Estimates from a network trained on simulations for real and hypothetical materials (not first-principles results)

compound & method & remark & predicted E_g (Tauc) [eV] \\
\hline
amorphous C91Ca9 oxide & ML-r2SCAN with HSE06's shift & a learned potential made the glass; this method failed a lab check & 6.3 \\
amorphous Al91Zr9 oxide & ML-r2SCAN with HSE06's shift & a learned potential made the glass; this method failed a lab check & 5.7 \\